{"formula": "Pd4Te5", "sg": "I4/mmm", "xc": "ML-r2SCAN+rVV10", "estimated band gap [eV]": 0.0}
{"formula": "RhO2 contact on diamond (100)", "xc": "ML-DFT (r2SCAN)", "interface energy [J/m²]": 2.2}
{"formula": "Ag9Au2Hg2SnBi2", "sg": "Cmmm", "xc": "ML-DFT (r2SCAN)", "estimated band gap [eV]": 0.0}
{"formula": "HfCo3B2", "sg": "R-3m", "xc": "ML-DFT (r2SCAN)", "shear modulus [GPa]": 163}